Estimates, from a fitted model

The room-temperature ML-estimated lattice constant a of P-42_1m DyLiTe2 is 5.254 Å.
The room-temperature ML-estimated lattice constant a of P-62m HoInSe is 4.277 Å.
The room-temperature ML-estimated lattice constant a of I4/mmm Nb0.5Al3O0.5 is 4.195 Å.